Estimates from a network trained on simulations for known or invented materials (not first-principles results).

1. Sr₃Zn₄GeF₁₈ [P1̄], native F interstitial: ML-r²SCAN with HSE06 band edges (remark: further charges may be stable) transition level above valence band (0/-1) 1.9 eV
2. Nb₅Ge₃ (110) [I4/mcm]/RuO₂ (100) [P4₂/mnm] interface: ML-r²SCAN+rVV10 (remark: this method failed a lab check) work of separation 5.0 J/m²
3. film of TaRu (101) [P4/mmm] on Y₂SiO₅ (111̄) [C2/c]: ML-r²SCAN+rVV10 with HSE06 band edges (remark: this method failed a lab check) electron barrier 1.9 eV
4. WS₂ monolayer/TiSe₂ interface: ML-r²SCAN+rVV10 with HSE06 band edges (remark: this method failed a lab check) electron barrier 1.6 eV
5. scandium indium nitride (Sc₃In₂N₅) [R3m]: ML-DFT (r2SCAN) shear modulus 78 GPa
6. strontium disilicide(011̄2) surface [R3̄m]: ML-DFT (r2SCAN) surface energy 0.8 J/m²
7. Mg₂Sn (111) [Fm3̄m]/CaSO₄ (010) [Cmcm] stack: ML-r²SCAN+rVV10 with HSE06 band edges valence offset (film less substrate) 6.0 eV
8. yttrium manganese oxide (YMn₃O₅) [P6₃/mmc]: ML-DFT (r2SCAN) hole mass 2.5 m_e